Approximate values: calculated results with some random noise added.

System: MgBr2 on PbI2 (remark: this method failed a lab check: barrier for holes); functional: approximate r2SCAN+rVV10 with HSE06 band edges; hole barrier from PbI2 into MgBr2: about 1.32 eV.
The energy of segregation to the interface from within In0.5Ga0.5P for Cd in place of Al, Ga or In at the interface of In0.5Al0.5P on In0.5Ga0.5P(001) (1.55×10¹⁴ per cm²), according to approximate HSE, is about 0.0 eV.
For Sc_Hf–Y_Hf in monoclinic hafnium zirconate (HfZrO4) (Pc, compositionally ordered alloy), the approximate HSE metastable trap depth E_c − E_t (0/-) is about 3.95 eV.
With exchange and correlation described by approximate dielectric-dependent hybrid + SOC, the electron barrier from β-Al0.5In0.25Ga1.25O3 into β-AlIn0.25Ga0.75O3 for the β-Al0.5In0.25Ga1.25O3–β-AlGa0.75In0.25O3 heterointerface, pseudomorphic on β-AlIn0.25Ga0.75O3(010) is 0.7 eV.
Approximate HSE binding energy E_b for neutral pair from neutral constituents (positive means attraction) for F_O–Li_Mg in magnesium monoxide (MgO): 7.0 eV.
The short answer is that the approximate r2SCAN (Ansatz, on a learned potential's structure, coarse mesh) segregation energy per point defect for the Cl-doped Ir Σ13(320) boundary (dopant on the loose substitutional site) is about -3.5 eV.
The approximate HSE number for the trap level E_t − E_v (-/2-) of Si on Hf's site next to Ta on Hf's site in HfZrO4 (Pc, an ordered alloy) (remark: some electrons of Si_Hf–Ta_Hf(-2) may be the host's own) is about 4.9 eV.
In the case of PtSb/Al2O3 (remark: a learned potential made the glass), the rigid work of separation from approximate r²SCAN is about 0.17 J m-2.
For reference, the approximate r2SCAN with HSE06 band edges Schottky barrier to the valence band for ErAu deposited on β-Ga2O3(100) (remark: this method failed its lab check; 4f levels left out) is 4.2 eV.
In the approximate HSE description of N_O–V_Zn in monoclinic indium gallium zinc oxide (InGaZnO4) (P2/m, compositionally ordered alloy) (remark: N_O–v_Zn(+3) can rearrange into a lower defect; the host may rearrange around N_O–v_Zn(+3); N_O–v_Zn can rearrange into a lower defect), the binding energy E_b for E_F at midgap (positive means attraction) is about 2.70 eV.
As for In interstitial migration in hexagonal carborundum (SiC) (P6_3mc, 4H, q=+1), the migration barrier within the (0 0 1) plane with approximate r²SCAN comes out at 3.22 eV.
Using approximate r²SCAN, we find that the trap level E_t − E_v (2-/3-) for Si_La–V_O in hexagonal lanthanum sesquioxide (P-3m1) (remark: the host may rearrange around Si_La–v_O(-3)) is 3.98 eV.
Approximate HSE | Mn_Ga–P_N in gallium mononitride (GaN) | binding energy E_b for neutral pair from neutral constituents (positive means attraction) | 0.9 eV
Using approximate r²SCAN, we find that the energy of segregation to the interface from within In0.5Al0.5P for Zn substituting for Al, Ga or In at the In0.5Al0.5P/In0.5Ga0.5P(001) interface (0.78×10¹⁴ cm⁻²) is about -0.2 eV.
Within the approximate HSE approximation, the energy barrier for migration along [0 0 1] for vacancy-mediated Hf diffusion on the Zr sublattice in monoclinic zirconium(IV) oxide (ZrO2) (P2_1/c, monoclinic, q=-4) takes the value about 2.85 eV.
For a system consisting of P4/nmm LaCuOSe(101) on C2/c Lu2SiO5(11-1), the approximate r2SCAN+rVV10 with HSE06 band edges hole barrier from LaCuOSe into Lu2SiO5 is 3.88 eV.
Here the energy of segregation to the interface from within InP for a substitutional Sb impurity (As or P site) at the In0.5Ga0.5As/InP(001) interface (1.43×10¹⁴ cm⁻²) is given by approximate r²SCAN as -0.09 eV.
